cubic Pd (Fm3̄m, cubic), dilute limit of Mo doping; ML-r²SCAN; heat of solution from its element: -0.71 eV
cubic W (Im3̄m, cubic), dilute limit of Ru doping; ML-r²SCAN; heat of solution from its element: 0.86 eV
fcc Rh, dilute limit of Zr doping; ML-r²SCAN; heat of solution from its element: -2.34 eV
Zn (P4132), dilute Sb solute; ML-r²SCAN; heat of solution from its element: 0.86 eV
hexagonal Zr (P6₃/mmc, hexagonal), dilute limit of Mn doping; ML-r²SCAN; heat of solution from its element: 0.36 eV
fcc Cu, dilute limit of Ba doping; ML-r²SCAN; heat of solution from its element: 4.31 eV
Ni (Fm-3m), dilute Sn solute; ML-r²SCAN; heat of solution from its element: 0.05 eV
Os (Im-3m), dilute Au solute; ML-r²SCAN; heat of solution from its element: 1.98 eV
hexagonal La (P6₃/mmc, hexagonal), dilute limit of Pt doping; ML-r²SCAN; heat of solution from its element: -1.62 eV
hexagonal Ag (P6₃/mmc, hexagonal), dilute limit of Ba doping; ML-r²SCAN; heat of solution from its element: 0.87 eV
hexagonal Hf (P6₃/mmc, hexagonal), dilute limit of Bi doping; ML-r²SCAN; heat of solution from its element: -0.21 eV
cubic Ir (Fm3̄m, cubic), dilute limit of Ba doping; ML-r²SCAN; heat of solution from its element: 5.51 eV